Machine-learning estimates for materials that may not exist

According to ML-r²SCAN, Mn₆Fe (I4/mmm) has a density of 6.7 g/cm³.

At the ML-r²SCAN+rVV10 level, Fr3ScSb2 (Ibam) shows a hole density of states mass of 1.0 m_e.

According to ML-r²SCAN, NbV₂O₇ (Pa-3) has a longitudinal sound speed of 6.6 km/s.

According to ML-r²SCAN+U, HgV3O7 (P-1) has a bulk over shear modulus of 2.2.

At the ML-r²SCAN, against HSE06's band edges level, a H interstitial defect (Hᵢ) in Cu₂AlBTe₄ (I-4) shows a defect's deepest level, from the nearer band edge of 0.39 eV.

According to ML-r²SCAN, K4TlPW2O12 (P-1) has a net moment of 0.00 μB per atom.

According to ML-r²SCAN, amorphous Zr₃₅Fe₃₃B₂₃Ta₉ alloy (remark: a learned potential made the glass) has a mean coordination of 12.

According to ML-r²SCAN, ordered Mg₀.₂₅Hg₀.₂₅Cd₀.₅S (I-42m) has a vibrational free energy (1000 K) of -411 meV/atom.

At the ML-r²SCAN level, Sr₃Y₄Al₁₃Cu₈ (P2₁/m) shows a mean sound speed of 3.6 km/s.

At the ML-r²SCAN level, Na₅(PO₄)Se (P4/nmm) shows a r2SCAN gap without the coupling of 3.2 eV.

At the ML-r²SCAN level, CaZn₄ (110) (I4/m) shows a tensile surface stress averaged over directions of 0.5 N/m.

At the ML-r²SCAN level, HfSnO₄ (P2₁2₁2) shows a largest clamped film e31f of 0.12 C/m².

According to ML-r²SCAN+U, SrMnO(AlO3) (Pnma) has a magnon bandwidth of 20 meV.

At the ML-r²SCAN level, Ag15Hg2Al15O32 (R-3m) shows an estimated least direct gap with spin-orbit coupling of 1.7 eV.

According to ML-r²SCAN+rVV10, C₁₂H₃₀INaN₆O₆ (R-3) has a formation energy with spin-orbit coupling of -0.4 eV/atom.

At the ML-r²SCAN level, Ca₇Ga₄Ag₈B (P-3) shows a cohesive energy with spin-orbit coupling of 3.1 eV/atom.

At the ML-r²SCAN level, SrSn₄ (Cmcm) shows a widest phonon gap of 1 cm-1.

According to ML-r²SCAN, BaGeB2S6 (P1) has a largest thickness coupling k2 of 4.1 %.

At the ML-r²SCAN level, LiAlF₄ (Cmcm) shows a hole density of states mass of 9 m_e.

At the ML-r²SCAN level, W₃Ag₄ (R-3) shows a net moment of 0.00 μB per atom.

According to ML-r²SCAN, Ti5Zn7Ni2AgAu5 (I4/m) has a least unscreened plasma energy over polarisations of 2.1 eV.

According to ML-r²SCAN, Ca₂InSnP (P2₁/m) has a longitudinal sound speed of 4.1 km/s.

According to ML-r²SCAN, Ba₉Sr₆Ga₄B₆N₂₀ (P2₁/c) has a r2SCAN gap without the coupling of 2.4 eV.

According to ML-r²SCAN, Ag₂Al₂Sc₃ (C2/m) has an estimated band gap with spin-orbit coupling of 0.0 eV.